amorphous AlSmO3/Si insulator-semiconductor interface by ML-r²SCAN with hybrid band edges (remark: a learned potential made the glass; this method failed a lab check; 4f levels left out) -> conduction band lineup (AlSmO3 measured from Si) 1.79 eV
amorphous Sc0.8Al0.2O1.5/SiGe insulator-semiconductor interface by ML-r²SCAN with hybrid band edges (remark: a learned potential made the glass; this method failed a lab check) -> conduction band lineup (Sc0.8Al0.2O1.5 measured from SiGe) 2.16 eV
amorphous La2Ba2O5 on monolayer MoSe2 by ML-r²SCAN with hybrid band edges (remark: a learned potential made the glass; this method failed a lab check) -> conduction band lineup (La2Ba2O5 measured from MoSe2) 2.95 eV
amorphous GaO0.91N0.39/1L-WSe2 insulator-semiconductor interface by ML-r²SCAN with hybrid band edges (remark: a learned potential made the glass; this method failed a lab check) -> conduction band lineup (Ga1O0.91N0.39 measured from WSe2) -0.61 eV
amorphous Nd0.7Zr0.3O1.2N0.3 on GaN by ML-r²SCAN with hybrid band edges (remark: a learned potential made the glass; this method failed a lab check; 4f levels left out) -> conduction band lineup (Nd0.7Zr0.3O1.2N0.3 measured from GaN) 1.16 eV
amorphous Hf2Ga2O5 on GaN by ML-r²SCAN with hybrid band edges (remark: a learned potential made the glass; this method failed a lab check) -> conduction band lineup (Hf2Ga2O5 measured from GaN) 1.10 eV
amorphous YScO3/4H-SiC insulator-semiconductor interface by ML-r²SCAN with hybrid band edges (remark: a learned potential made the glass; this method failed a lab check) -> conduction band lineup (YScO3 measured from 4H-SiC) 0.28 eV
amorphous La0.6Sn0.4O1.7/GaN insulator-semiconductor interface by ML-r²SCAN with hybrid band edges (remark: a learned potential made the glass; this method failed a lab check) -> conduction band lineup (La0.6Sn0.4O1.7 measured from GaN) 0.40 eV
amorphous DyTaO4/4H-SiC insulator-semiconductor interface by ML-r²SCAN with hybrid band edges (remark: a learned potential made the glass; this method failed a lab check; 4f levels left out) -> conduction band lineup (DyTaO4 measured from 4H-SiC) 0.30 eV
amorphous Al0.6B0.4O1.5/AlGaAs2 insulator-semiconductor interface by ML-r²SCAN with hybrid band edges (remark: a learned potential made the glass; this method failed a lab check) -> conduction band lineup (Al0.6B0.4O1.5 measured from AlGaAs2) 2.09 eV
amorphous Hf0.8In0.2O1.38N0.35/4H-SiC insulator-semiconductor interface by ML-r²SCAN with hybrid band edges (remark: a learned potential made the glass; this method failed a lab check) -> conduction band lineup (Hf0.8In0.2O1.38N0.35 measured from 4H-SiC) -0.29 eV
amorphous BeO/1L-MoSe2 insulator-semiconductor interface by ML-r²SCAN with hybrid band edges (remark: a learned potential made the glass; this method failed a lab check) -> conduction band lineup (BeO measured from MoSe2) 3.61 eV
amorphous Lu0.6Pr0.4O1.5/4H-SiC insulator-semiconductor interface by ML-r²SCAN with hybrid band edges (remark: a learned potential made the glass; this method failed a lab check; 4f levels left out) -> conduction band lineup (Lu0.6Pr0.4O1.5 measured from 4H-SiC) -0.05 eV
amorphous GaLaO3/InGaAs2 insulator-semiconductor interface by ML-r²SCAN with hybrid band edges (remark: a learned potential made the glass; this method failed a lab check) -> conduction band lineup (GaLaO3 measured from InGaAs2) 2.22 eV
amorphous B0.7Nb0.3O1.8/SiGe insulator-semiconductor interface by ML-r²SCAN with hybrid band edges (remark: a learned potential made the glass; this method failed a lab check) -> conduction band lineup (B0.7Nb0.3O1.8 measured from SiGe) 1.20 eV
amorphous Ti0.8Al0.2O1.9 on monolayer WSe2 by ML-r²SCAN with hybrid band edges (remark: a learned potential made the glass; this method failed a lab check) -> conduction band lineup (Ti0.8Al0.2O1.9 measured from WSe2) -0.22 eV
amorphous Ba0.6Si0.4O1.02N0.25/GaN insulator-semiconductor interface by ML-r²SCAN with hybrid band edges (remark: a learned potential made the glass; this method failed a lab check) -> conduction band lineup (Ba0.6Si0.4O1.02N0.25 measured from GaN) 1.48 eV
amorphous Sc0.7Mg0.3O0.82N0.35 on GaN by ML-r²SCAN with hybrid band edges (remark: a learned potential made the glass; this method failed a lab check) -> conduction band lineup (Sc0.7Mg0.3O0.82N0.35 measured from GaN) 1.04 eV
amorphous B0.5Zr0.5O1.07N0.46/InAs insulator-semiconductor interface by ML-r²SCAN with hybrid band edges (remark: a learned potential made the glass; this method failed a lab check) -> conduction band lineup (B0.5Zr0.5O1.07N0.46 measured from InAs) 2.96 eV
amorphous Si0.6Pr0.4O1.8/InGaAs2 insulator-semiconductor interface by ML-r²SCAN with hybrid band edges, after melting in r²SCAN (remark: this method failed a lab check; 4f levels left out) -> conduction band lineup (Si0.6Pr0.4O1.8 measured from InGaAs2) 3.67 eV
amorphous Hf2P2S9/InGaAs2 insulator-semiconductor interface by ML-r²SCAN with hybrid band edges (remark: a learned potential made the glass; this method failed a lab check) -> conduction band lineup (Hf2P2S9 measured from InGaAs2) 2.15 eV
amorphous Ho2Si2O7 on GaN by ML-r²SCAN with hybrid band edges (remark: a learned potential made the glass; this method failed a lab check; 4f levels left out) -> conduction band lineup (Ho2Si2O7 measured from GaN) 2.79 eV
amorphous B2Si2O7/GaAs insulator-semiconductor interface by ML-r²SCAN with hybrid band edges (remark: a learned potential made the glass; this method failed a lab check) -> conduction band lineup (B2Si2O7 measured from GaAs) 4.18 eV
amorphous Hf0.8Nb0.2O2.1/1L-MoS2 insulator-semiconductor interface by ML-r²SCAN with hybrid band edges (remark: a learned potential made the glass; this method failed a lab check) -> conduction band lineup (Hf0.8Nb0.2O2.1 measured from MoS2) 1.57 eV